Estimates only: a machine-learned model predicted what each named method would give, and no value below is a calculation or measurement. Some random noise has been added.

Using surrogate HSE06, we find that the binding energy (drop in energy from two distant neutral defects to one neutral pair) for a defect pair in hafnon, HfSiO4 with Te on the O sublattice next to one Cl atom in an interstitial position is 1.92 eV.
Modelling bixbyite Y2O3 with the Mn interstitial sitting right next to the Ru_i defect (remark: all defects neutral) with surrogate HSE06, one finds that the defect-pair binding energy is 1.13 eV.
For the Cl_Se substitutional defect and Cr on the W sublattice in adjacent positions in the WSe2 (P63/mmc) lattice, surrogate HSE06 gives the binding energy (cost of moving the two defects far apart, all species neutral) as about 1.2 eV.
The pair binding energy (neutral charge states, negative if unbound) for interstitial B and an extra Ta atom between lattice sites in adjacent positions in the BAs (F-43m) lattice, according to surrogate HSE06, is 1.2 eV.
Next is the first-neighbour pair formed by the In vacancy and the Ti-on-In substitution in zinc-blende InP, where surrogate HSE06 puts the pair binding strength (energy by which the neutral pair lies below its separate neutral constituents) at 1.1 eV.
If surrogate HSE06 is used for Cu on the Al sublattice and one Pd atom in place of a host Al atom in adjacent positions in the α-Al2O3 lattice, the resulting neutral complex binding energy is 1.7 eV.
The defect binding energy (pair and separate parts all uncharged, positive means bound) for the first-neighbour pair formed by substitutional In on the Hf site and the Co-on-Si substitution in HfSiO4 (I41/amd), according to surrogate HSE06, is 1.1 eV.
Next is the nearest-neighbour configuration of F occupying one C site and interstitial Nb in 3C-SiC, where surrogate HSE06 puts the pair binding strength (energy by which the neutral pair lies below its separate neutral constituents) at about 3.8 eV.
Within surrogate HSE06, the complex binding energy (sum of the two neutral formation energies minus that of the neutral pair) for a complex of the B interstitial and an interstitial Ag atom at nearest-neighbour separation in WSe2 (P63/mmc) comes to about 0.3 eV.
When the first-neighbour pair formed by a single P atom replacing B and an extra C atom between lattice sites in BAs is treated with surrogate HSE06, the pair dissociation energy (energy needed to split the neutral pair into isolated neutral defects) is 1.2 eV.
Surrogate HSE06 defect-pair binding energy (all species neutral, positive for attraction) for monolayer MoSe2 containing a single Mo vacancy and an added B atom on top of the layer as nearest neighbours: 4.01 eV.
Property: binding energy (separated minus paired, all defects neutral); system: the first-neighbour pair formed by the Ti_Zn substitutional defect and a single Zn vacancy in zinc-blende ZnSe; surrogate HSE06 value: about 3.27 eV.
